All results below come from a machine-learned surrogate that estimates what the named method would give; none is a calculation or measurement. Some random noise has been added.

Evaluating the pair stabilization energy (energy saved by combining two neutral defects into a neutral complex) for substitutional Si on the O site adjacent to Ni at a site normally held by Zr in monoclinic ZrO2 with surrogate HSE06 gives about 4.9 eV.
The segregation energy (minimum dopant energy over interface sites minus its energy within the semiconductor) for interstitial Cl at the interface of Lu on Si(111) (remark: an idealized interface), according to surrogate r2SCAN, is -5.49 eV.
The surrogate r2SCAN prediction for the dopant segregation energy of the Ir2Si/SiGe(001) interface with the Na interstitial (remark: an idealized interface) is -1.3 eV.
The pair stabilization energy (energy saved by combining two neutral defects into a neutral complex) for interstitial Na next to Br substituting for O in bixbyite Sc2O3, according to surrogate HSE06, is -0.58 eV.
